Surrogate-model predictions

Pnma TiB(001)/I-42d MgSiAs2(001) was studied in ML-estimated r²SCAN+rVV10 (remark: this method failed a lab check: work of separation), where its work of separation equals 2.85 J/m².